Calculated results with some random noise added

| Compound | Symmetry | Case | Method | Remark | Result |
|---|---|---|---|---|---|
| beta-Ga₂O₃ | - | F-Ge pair (FO–GeGa) | approximate HSE06 | - | binding energy for F(O)¹⁺ + Ge(Ga)¹⁺ -> (F(O)–Ge(Ga))²⁺ (positive if bound) -0.56 eV |
| low quartz (O₂Si) | - | B-N pair (BSi–NO) | approximate HSE06 | B_Si–N_O(+2) has rearranged away from the named sites; the host may rearrange around B_Si–N_O(+2) | binding energy for B(Si)¹⁺ + N(O)¹⁺ -> (B(Si)–N(O))²⁺ (positive if bound) 2.78 eV |
| 4H-CSi | - | Ge-S pair (GeSi–SC) | approximate HSE06 | - | trap depth Ec − Et (1+/0) 0.08 eV |
| monoclinic O₂Zr | #14 | Hf-vacancy pair (HfZr–VO) | approximate HSE06 | - | trap level Et − Ev (0/1-) 4.66 eV |